Surrogate-model predictions

ML-estimated r2SCAN+rVV10 run on film of TiSi2 (010) (Fddd) on NbGe2 (10-11) (P6_222) finished: work of separation = 2.61 J m-2
ML-estimated r2SCAN+rVV10 run on film of Zr2InN (10-10) (P6_3/mmc) on Ni (111) (Fm-3m) finished: work of separation = 2.45 J m-2
ML-estimated r2SCAN+rVV10 run on film of BaZrO3 (100) (Pm-3m) on CuAlO2 (01-12) (R-3m) finished: work of separation = 1.66 J m-2
ML-estimated r2SCAN+rVV10 run on Sr(111) on V-ended V3Si(001) (A15 structure) (remark: this method has passed no lab check, and failed one on pairs that react) finished: work of separation = 1.62 J m-2
ML-estimated r2SCAN+rVV10 run on film of YB6 (111) (Pm-3m) on Ag2BaS2 (0001) (P-3m1) (remark: this method failed a lab check: work of separation) finished: work of separation = 0.82 J m-2
ML-estimated r2SCAN+rVV10 run on Pm-3m SrTl(111) on P63/mmc BN(0001) (remark: this method failed a lab check: work of separation) finished: work of separation = 0.39 J m-2
ML-estimated r2SCAN+rVV10 run on film of V (100) (Im-3m) on Cu2HgSiS4 (010) (Pmn2_1) (remark: this method failed a lab check: work of separation) finished: work of separation = 3.43 J m-2
ML-estimated r2SCAN+rVV10 run on Fm-3m Pd(100) on R-3m SnSb2Te4(0001) (remark: this method failed a lab check: work of separation) finished: work of separation = 2.14 J m-2
ML-estimated r2SCAN+rVV10 run on Pm-3m TiRu(100) on Pa-3 ZnSe2(100) (remark: this method failed a lab check: work of separation) finished: work of separation = 3.52 J m-2
ML-estimated r2SCAN+rVV10 run on film of MgO (100) (Fm-3m) on PbF2 (111) (Fm-3m) finished: work of separation = 0.55 J m-2
ML-estimated r2SCAN+rVV10 run on film of PtSn2 (111) (Fm-3m) on LaNi2 (111) (Fd-3m) finished: work of separation = 1.94 J m-2
ML-estimated r2SCAN+rVV10 run on Ru (0001)–HfO2 (110) (polar orthorhombic hafnia type) interface (remark: this method failed a lab check: a work of adhesion's change between two substrates) finished: work of separation = 1.99 J m-2
ML-estimated r2SCAN+rVV10 run on film of BaCu2Se2 (100) (Pnma) on FeAs2 (010) (Pnnm) finished: work of separation = 1.16 J m-2
ML-estimated r2SCAN+rVV10 run on film of Fe (111) (Im-3m) on BiSe2 (10-1) (C2/m) (remark: this method failed a lab check: work of separation) finished: work of separation = 2.61 J m-2
ML-estimated r2SCAN+rVV10 run on P63/mmc Zr(0001) on R-3c AlF3(0001) (remark: this method failed a lab check: work of separation) finished: work of separation = 1.63 J m-2
ML-estimated r2SCAN+rVV10 run on film of Th (100) (Fm-3m) on Y2Ti2O7 (100) (Fd-3m) (remark: this method failed a lab check: work of separation) finished: work of separation = 1.95 J m-2
ML-estimated r2SCAN+rVV10 run on film of YSe (100) (Fm-3m) on In (101) (I4/mmm) finished: work of separation = 1.08 J m-2
ML-estimated r2SCAN+rVV10 run on film of NbP (103) (I4_1md) on Tb2O2Te (101) (I4/mmm) (remark: this method failed a lab check: work of separation) finished: work of separation = 1.11 J m-2
ML-estimated r2SCAN+rVV10 run on Re (0001)–Zr-terminated aluminium diboride-structured ZrB2 (0001) interface (remark: this method has passed no lab check, and failed one on pairs that react) finished: work of separation = 4.93 J m-2
ML-estimated r2SCAN+rVV10 run on film of CoGe2 (201) (Cmce) on Ta2AlC (0001) (P6_3/mmc) finished: work of separation = 4.55 J m-2
ML-estimated r2SCAN+rVV10 run on film of HfGeO4 (001) (I4_1/a) on RuS2 (100) (Pa-3) finished: work of separation = 0.64 J m-2
ML-estimated r2SCAN+rVV10 run on film of TiSi2 (001) (Fddd) on CuAl2 (110) (I4/mcm) finished: work of separation = 3.05 J m-2
ML-estimated r2SCAN+rVV10 run on film of TiB (001) (Pnma) on AgInS2 (101) (I-42d) (remark: this method failed a lab check: work of separation) finished: work of separation = 2.55 J m-2
ML-estimated r2SCAN+rVV10 run on Re (0001)–BN (110) (zinc blende type) interface (remark: this method failed its lab check) finished: work of separation = 2.41 J m-2
ML-estimated r2SCAN+rVV10 run on film of SrGd2O4 (100) (Pnma) on RbLuSe2 (0001) (R-3m) finished: work of separation = 0.93 J m-2
ML-estimated r2SCAN+rVV10 run on film of Nb (111) (Im-3m) on Nb3Ge (111) (Pm-3n) finished: work of separation = 4.2 J m-2
ML-estimated r2SCAN+rVV10 run on film of InGaAs2 (100) (P-4m2) [zincblende (110)] on Sr2SnS4 (100) (Ama2) finished: work of separation = 0.58 J m-2
ML-estimated r2SCAN+rVV10 run on film of Cs (100) (Im-3m) on SrMg (110) (Pm-3m) finished: work of separation = 0.37 J m-2
ML-estimated r2SCAN+rVV10 run on film of Zr2InN (0001) (P6_3/mmc) on SrTl (110) (Pm-3m) finished: work of separation = 2.26 J m-2
ML-estimated r2SCAN+rVV10 run on film of WC (10-10) (P-6m2) on Cu3Sn (021) (Pmmn) finished: work of separation = 2.47 J m-2
ML-estimated r2SCAN+rVV10 run on film of TmMg (100) (Pm-3m) on Sr2In2O5 (100) (Ima2) (remark: this method failed a lab check: work of separation) finished: work of separation = 4.34 J m-2
ML-estimated r2SCAN+rVV10 run on film of Ag (100) (Fm-3m) on NdPt2 (100) (Fd-3m) finished: work of separation = 2.28 J m-2